Formula  Space group  Theory  Remark  Result
non-crystalline silicon magnesium zinc potassium oxide (Si0.7Mg0.19Zn0.06K0.05O1.675)  -  ML-r²SCAN  a learned potential made the glass  static dielectric constant 5.46
cubic Na(110)/orthorhombic PbBr2(100)  -  ML-r2SCAN+rVV10  this method failed a lab check  work of separation 0.75 J/m²
NdBi2TiNbO9  P21  ML-HSEsol  -  electronic permittivity 5.25
Al4Zn3Ga2S12  P21  ML-vdW-DF-cx  -  formation energy -0.94 eV/atom